Surrogate-model predictions

| Formula | Method | Remark | Work of separation [J/m²] |
|---|---|---|---|
| SrPd5(10-10)/SrTa2O6(100) | ML-estimated r2SCAN+rVV10 | this method failed a lab check: work of separation | 1.2 |
| PtSn(10-10)/trigonal SiO2(10-11) | ML-estimated r2SCAN+rVV10 | this method failed a lab check: work of separation | 1.6 |
| HfS2(0001)/Li2CN2(101) | ML-estimated r2SCAN+rVV10 | - | 0.4 |
| RuO2(101)/MgBe2N2(10-11) | ML-estimated r2SCAN+rVV10 | this method failed a lab check: work of separation | 1.5 |
| Cmcm BaPd(010) on Pm-3m YbPd(110) | ML-estimated r2SCAN+rVV10 | - | 1.4 |
| Fm-3m ThN(111) on Pmc21 AlInN2(010) [wurtzite (10-10)] | ML-estimated r2SCAN+rVV10 | this method failed a lab check: work of separation | 3.2 |
| CsAu(110)/BaSnO3(110) | ML-estimated r2SCAN+rVV10 | - | 1 |
| InSb(110)/BaZnOS(110) | ML-estimated r2SCAN+rVV10 | - | 0.9 |